Surrogate-model predictions

Q: What does ML-estimated hybrid DFT (HSE06) give for Cr interstitial migration in 3C-SiC (charge state +3)?
A: The migration barrier is 2.99 eV.

Q: What does ML-predicted DFT (r2SCAN) give for Re interstitial migration in diamond-cubic Si (charge state 0)?
A: The migration barrier is 1.58 eV.

Task: estimate the ML-DFT (r2SCAN) result for Ta interstitial migration in zinc-blende BAs (charge state +2).
Answer: migration barrier 2.62 eV

Q: What does surrogate DFT (r2SCAN) give for Nb migration by the interstitial mechanism in GaSb in F-43m (zinc-blende, charge +1)?
A: The migration barrier is 1.24 eV.

Task: estimate the surrogate DFT (r2SCAN) result for migration of the B_{Hf}–Va_{Hf} pair in polar orthorhombic HfO2 (charge state -5).
Answer: migration barrier 1.83 eV

Q: What does ML-DFT (r2SCAN) give for migration of the Ni_{Al}–Va_{Al} pair in wurtzite AlN (charge state -2)?
A: The migration barrier is 2.51 eV.

Task: estimate the estimated hybrid DFT (HSE06) result for Se interstitial migration in hexagonal BN (charge state 0).
Answer: migration barrier 0.15 eV

Task: estimate the ML-hybrid DFT (HSE06) result for Mg interstitial migration in diamond-cubic C (charge state 0).
Answer: migration barrier 1.82 eV

Q: What does ML-estimated DFT (r2SCAN) give for migration of the W_{Ga}–Va_{Ga} pair in zinc-blende GaP (charge state -2)?
A: The migration barrier is 2.38 eV.

Task: estimate the ML-estimated hybrid DFT (HSE06) result for Au interstitial migration in diamond-cubic Ge (charge state -1).
Answer: migration barrier 0.54 eV

Task: estimate the ML-hybrid DFT (HSE06) result for Te interstitial migration in rhombohedral LiTaO3 (charge state +2).
Answer: migration barrier 1.48 eV

Q: What does ML-DFT (r2SCAN) give for migration of the Al_{Si}–Va_{Si} pair in fluorite-type NiSi2?
A: The migration barrier is 1.73 eV.

Task: estimate the ML-estimated DFT (r2SCAN) result for Ge migration by the interstitial mechanism in SiO2 in P3221 (α-quartz, charge +4).
Answer: migration barrier 0.68 eV

Task: estimate the surrogate DFT (r2SCAN) result for migration of the Sr_{Zn}–Va_{Zn} pair in zinc-blende ZnS (charge state -2).
Answer: migration barrier 1.77 eV

Q: What does ML-predicted hybrid DFT (HSE06) give for Zr interstitial migration in fluorite-type CaF2 (charge state +4)?
A: The migration barrier is 2.92 eV.

Task: estimate the ML-predicted hybrid DFT (HSE06) result for As migration by the interstitial mechanism in Al2O3 in C2/m (θ-phase, charge 0).
Answer: migration barrier 0.22 eV

Q: What does surrogate DFT (r2SCAN) give for B interstitial migration in β-Si3N4 (charge state 0)?
A: The migration barrier is 1.08 eV.

Task: estimate the ML-predicted hybrid DFT (HSE06) result for Br migration by the interstitial mechanism in HfSiO4 in I41/amd (zircon-type, charge +3).
Answer: migration barrier 1.3 eV

Task: estimate the ML-estimated DFT (r2SCAN) result for Co interstitial migration in orthorhombic YF3 (charge state +3).
Answer: migration barrier 2 eV

Q: What does ML-predicted DFT (r2SCAN) give for migration of the As_{Ga}–Va_{Ga} pair in β-Ga2O3 (charge state -1)?
A: The migration barrier is 3.21 eV.

Q: What does estimated DFT (r2SCAN) give for Au interstitial migration in zinc-blende AlAs (charge state +1)?
A: The migration barrier is 0.44 eV.

Q: What does surrogate hybrid DFT (HSE06) give for Ni interstitial migration in rutile TiO2 (charge state 0)?
A: The migration barrier is 0.54 eV.

Task: estimate the ML-estimated hybrid DFT (HSE06) result for Ta interstitial migration in bixbyite Sc2O3 (charge state +2).
Answer: migration barrier 2.31 eV

Q: What does ML-predicted DFT (r2SCAN) give for N interstitial migration in ordered ferroelectric Hf0.5Zr0.5O2 (charge state -1)?
A: The migration barrier is 1.07 eV.